Predictions of a model fitted to DFT (not simulated directly):

Calculations on orthorhombic Ba3 Ga2 Si2 (space group Immm, orthorhombic) with ML-DFT (r2SCAN) yield a heat of formation of -0.55 eV/atom.
Calculations on hexagonal Au1 Cu1 Mg3 Y3 Zn1 (space group P-6, hexagonal) with ML-DFT (r2SCAN) yield a heat of formation of -0.43 eV/atom.
With ML-r2SCAN+rVV10, we obtain for monoclinic As2 Sr1 Zn2 (space group P2/m, monoclinic) a heat of formation of -0.80 eV/atom.
Calculations on monoclinic N8 Pd2 Rh1 (space group C2/m, monoclinic) with ML-DFT (r2SCAN) yield a heat of formation of 0.26 eV/atom.
Calculations on monoclinic B2 Ti2 W1 (space group P2_1/m, monoclinic) with ML-DFT (r2SCAN) yield a heat of formation of -0.70 eV/atom.
With ML-r2SCAN+U, we obtain for Cu3GeSb3P6O26 (space group C2/m) a heat of formation of -1.94 eV/atom.
Calculations on Ca3Ga3Ge2SbO14 (space group P321) with ML-hybrid DFT (HSE06) yield a heat of formation of -2.21 eV/atom.
Calculations on triclinic Ca1 O3 Pb1 (space group P-1, triclinic) with ML-DFT (r2SCAN) yield a heat of formation of -1.89 eV/atom.
With ML-DFT (r2SCAN), we obtain for tetragonal Al2 Si3 Zr1 (space group P4/mmm, tetragonal) a heat of formation of -0.15 eV/atom.
Calculations on orthorhombic Cs8 Ge1 I14 Mg2 (space group Cmme, orthorhombic) with ML-r2SCAN+rVV10 yield a heat of formation of -1.49 eV/atom.
Calculations on tetragonal Ba2 Ga3 In1 Rh4 (space group P-4m2, tetragonal) with ML-DFT (r2SCAN) yield a heat of formation of -0.63 eV/atom.
With ML-DFT (r2SCAN), we obtain for rhombohedral As1 Sn1 Te3 (space group R3m, rhombohedral) a heat of formation of -0.07 eV/atom.